Estimates, from a fitted model

# ML-estimated band gap [eV]; ML-estimated Debye temperature [K]; ML-estimated thermal conductivity [W/(m K)]
Zn12Si17(B4O29)2: 6.31 581 3.1
La4S3N4: 1.76 322 3.5
CsYS2: 3.89 268 2.3
GdCd4Ga3Bi4O16: 3.03 303 1.3
YOBr0.1I0.9: 4.57 223 2.8
RbAl0.5Rh0.5F4: 3.50 351 1.5
CdH2SO4 [No. 62]: 5.37 299 1.6
RbYTe1.5W0.5O6: 3.47 268 1.1
CdTe0.59Se0.41: 1.38 168 2.7
CeP4H4NO8F8: 4.17 278 1.9
Ga4Ag6Rh4SSe14: 1.01 194 0.50
TlSmTe2 [R-3m]: 0.93 155 0.9
RbTb4SbSe9: 1.42 206 0.63
Sb1.86Cu0.14S3: 1.39 215 1.1
K3Ta3(BiO6)2: 3.30 353 1.6
Gd2SO4: 4.38 340 2.1
Ga0.28Fe1.72O3: 2.23 580 7.6
Ca0.03ScCu0.6Ni0.4O2: 3.29 481 4.8
Ba4HfAs4: 0.87 190 0.9
BaMnGe2O6: 3.19 373 2.4
K2Sn2Se5: 1.91 154 0.79
Zn0.95Pd0.05O: 3.03 412 19
EuCdSiSe4: 2.42 200 1.1
Mo0.26W0.74S1.53Se0.47: 1.93 269 40